These calculated values have been blurred a little, so none is exact.

The approximate r²SCAN (VASP, relaxed) data give the change in electron Schottky barrier height for B in a void on the film side of the a-Ti0.50Si0.50/Si interface (sample 1, site 3, coordinated by 1 Ti and 3 Si) as -0.07 eV.
Question: For Ru_i diffusion in HfO2 (No. 29, polar orthorhombic, 1+ charge state, unpaired electrons: 1), what is the upper bound to the energy barrier for migration in three dimensions in approximate r²SCAN? Answer: 4.22 eV.
The value we adopt for the approximate r²SCAN relative energy of the most stable configuration found at 3.56 Å separation (q = -1, closest pair set to zero) of the N_O–Ga_Al pair in α-Al2O3 (No. 167) is about 0.5 eV.
Checked the approximate HSE06 binding energy (positive = bound) for neutral pair from neutral constituents for the Li_i–C_O pair in α-quartz SiO2 and got about 3.7 eV.
